Estimates for ideal, clean interfaces

* In (101)/Pd-terminated PdCoO₂ (0001) (delafossite type) interface: surrogate r2SCAN+rVV10 (remark: this method has passed no lab check, and failed one on pairs that react) ideal work of separation (W_sep) 3.6 J m-2
* Pnma Pd3B(110) on Pnma Ni2Si(100): surrogate r2SCAN+rVV10 separation work 3.6 J m-2
* I4/mmm VNi3(101) on I-42m Ag2BaGeS4(100): surrogate r2SCAN+rVV10 (remark: this method failed a lab check: work of separation) separation work 2.6 J m-2
* CuAu₃ (100) [Pm3̄m] deposited on SmSI (0001) [R3̄m]: surrogate r2SCAN+rVV10 (remark: this method failed a lab check: work of separation) separation work 0.5 J m-2
* InGaO₃ (101̄2) [P6₃/mmc] deposited on GaN (110) [F4̄3m]: surrogate r2SCAN+rVV10 separation work 2.4 J m-2
* Er (0001) [P6₃/mmc] deposited on YbSi₂ (112̄0) [P6/mmm]: surrogate r2SCAN+rVV10 separation work 2.5 J m-2
* PdTe (101̄0) [P6₃/mmc] deposited on Hf (101̄1) [P6₃/mmc]: surrogate r2SCAN+rVV10 separation work 2.9 J m-2
* LiCoO₂ (0001) [R3̄m] deposited on Ba₃MgNb₂O₉ (0001) [P3̄m1]: surrogate r2SCAN+rVV10 separation work 2.1 J m-2
* I4/mmm Pt2Si(100) on P63/mmc Co(10-11): surrogate r2SCAN+rVV10 separation work 4 J m-2
* Mo₂GaC (0001) [P6₃/mmc] deposited on LaNi₂ (111) [Fd3̄m]: surrogate r2SCAN+rVV10 separation work 3.1 J m-2
* Pb (001)/HfN (001) (rock salt type) interface: surrogate r2SCAN+rVV10 (remark: this method has passed no lab check, and failed one on pairs that react) ideal work of separation (W_sep) 1.4 J m-2
* TaSe₃ (102̄) [P2₁/m] deposited on YZn (110) [Pm3̄m]: surrogate r2SCAN+rVV10 separation work 1.9 J m-2
* C2/m TaSb2(001) on C2/c ZnSiO3(100): surrogate r2SCAN+rVV10 (remark: this method failed a lab check: work of separation) separation work 2 J m-2
* P6/mmm SrPd5(10-10) on P6/mmm ThIr5(0001): surrogate r2SCAN+rVV10 separation work 4.2 J m-2
* Fm-3m NdS(100) on P213 RuSi(100): surrogate r2SCAN+rVV10 (remark: this method failed a lab check: work of separation) separation work 2.2 J m-2
* Na (110) [Im3̄m] deposited on CaTi₂O₄ (001) [Cmcm]: surrogate r2SCAN+rVV10 separation work 0.6 J m-2